Predictions of a model fitted to DFT (not calculations).

1. CdTiN2 (R-3m): ML-r2SCAN max. phononic bandgap width 7 cm^-1
2. ZnHfNb₂O₈ (P2): ML-r2SCAN max. phononic bandgap width 1 cm^-1
3. Ba₃B₂N₄ (C2/c): ML-r2SCAN max. phononic bandgap width 500 cm^-1
4. Al₂Zn₄Hg₆Se₅S₈ (P2₁/c): ML-r²SCAN+rVV10 max. phononic bandgap width 65 cm^-1
5. Mg₄Al₁₀Pd₉Au (P4mm): ML-r2SCAN max. phononic bandgap width 24 cm^-1
6. Ce3CoC4 (P-1): ML-r2SCAN max. phononic bandgap width 554 cm^-1
7. MnCo₄Ga₅ (P4/mmm): ML-r2SCAN max. phononic bandgap width 0 cm^-1
8. Sc3V28Ru9C32 (Cmm2): ML-r2SCAN max. phononic bandgap width 105 cm^-1
9. ZrSnSeS3 (Pmn21): ML-r²SCAN+rVV10 max. phononic bandgap width 4 cm^-1
10. Ge6Se7 (P21/m): ML-r²SCAN+rVV10 max. phononic bandgap width 5 cm^-1
11. Hf3HgB4Bi (P3m1): ML-r2SCAN max. phononic bandgap width 192 cm^-1
12. Cu₆ZrWZn₈ (F-43m): ML-r2SCAN max. phononic bandgap width 7 cm^-1
13. YNiZn₂ (Cmcm): ML-r2SCAN max. phononic bandgap width 2 cm^-1
14. Cs₆LiAg₂As₃ (P-1): ML-r²SCAN+rVV10 max. phononic bandgap width 117 cm^-1
15. Ti4GaSi7 (P-1): ML-r2SCAN max. phononic bandgap width 1 cm^-1
16. MnBe₈CdS₁₀ (P3m1): ML-r2SCAN max. phononic bandgap width 36 cm^-1